Estimates from a network trained on simulations for materials that may not exist (not simulated directly):

formula, space group, case, theory, remark, result
LuAlCO, R-3m, -, ML-HSE06 hybrid DFT, -, predicted electronic band gap 1.43 eV
K3Cr2P3S12, P2_1/c, (100) surface plane, ML-r²SCAN+rVV10, -, surface energy per unit area 0.23 J/m2
GaNbNi14, P4/mmm, -, ML-r2SCAN meta-GGA, -, plasma energy ħω_p 2.89 eV
amorphous Si28.4La8.2Sr2.3O40.3N20.8, -, -, ML-r2SCAN meta-GGA, a learned potential made the glass, per-atom formation energy -2.43 eV per atom
GaTiO3F, P4/m, (211) surface plane, ML-r²SCAN+U, -, ionization potential 7.79 eV
amorphous As32Ge14Se37Te17, -, -, an ML model of a learned potential, -, dens. 4.50 g/cm³
NbN(100) (Fm-3m) on top of OsAs2(010) (Pnnm), -, -, ML-r²SCAN+rVV10 with HSE06 band edges, this method failed a lab check, Schottky barrier height for electrons 0.28 eV
anatase-structured TiO2(101) with an Os(0001) overlayer, -, -, ML-r²SCAN+rVV10 with HSE06 band edges, -, Schottky barrier height for electrons 0.32 eV